Surrogate-model predictions for known or invented materials.

Q: What does ML-DFT-r2SCAN give for orthorhombic V3Ir13 in Amm2?
A: The N(E_F) with SOC is 0.609 per eV per atom.

Q: What does ML-DFT-r2SCAN give for tetragonal La5MnZn3Pt12Se in P-4m2?
A: The density of states at the Fermi level is 0.360 per eV per atom.

Task: estimate the ML-DFT-r2SCAN result for orthorhombic Y2Cd4SbAsO12 in Pmm2 (300 K).
Answer: anharmonic phonon linewidth as a percentage of phonon frequency (weighted by heat capacity) 4.34

Task: estimate the ML-DFT-r2SCAN result for tetragonal Sc3Ti12B6N2O5 in I4/mmm.
Answer: plasmonic quality factor −ε_1/ε_2 at 633 nm 0.01